Machine-learning estimates for possibly hypothetical materials

formula, space group, functional, transverse sound velocity [km s⁻¹]
TaMg₂, #62, ML-r2SCAN, 2.53
RaZnFeF7, P21/c, ML-r²SCAN+U, 2.22
HfAu₂, #74, ML-r2SCAN, 1.64
Cu₈HfIn₂, #164, ML-r2SCAN, 2.00
ZrAg₂Ga₃, #65, ML-r2SCAN, 2.37
K₂NaBiSb₂, #64, ML-r²SCAN+rVV10, 1.60
La₂MoGe₄, #38, ML-r2SCAN, 2.58
BaSb₁₀O₁₅, #64, ML-r²SCAN+U, 1.95
Mg6Rh5Al, I422, ML-r2SCAN, 3.01
MnTaO₄, #12, ML-r²SCAN+U, 3.03
Ti₂MoCo, #225, ML-r2SCAN, 3.10
ordered Cd₀.₀₆₂₅Mg₀.₈₇₅Zn₀.₀₆₂₅O, #123, ML-r2SCAN, 5.38
Ba₂Sb₂S₅, #14, ML-r²SCAN+rVV10, 1.96
MgP₆N₁₂H₄, #64, ML-r2SCAN, 5.55
LaTiPd, #74, ML-r2SCAN, 1.79
LiSi₂S₄, #166, ML-r2SCAN, 3.07
AuGe, #194, ML-r2SCAN, 1.29
Ni₅Ge₃, #65, ML-r2SCAN, 2.43
ScPd₂RuO₈, #65, ML-r2SCAN, 3.61
Sr₂Ni₂ZrAs₅, #12, ML-r2SCAN, 2.42
LaPdGa2Al, I-4m2, ML-r2SCAN, 2.54
ordered Ba₁.₅Sr₀.₅Sc₂GaAg₃, #38, ML-r2SCAN, 1.64
LaSb2P, Pm, ML-r2SCAN, 2.36
La₂MnIrSb₄, #38, ML-r2SCAN, 1.95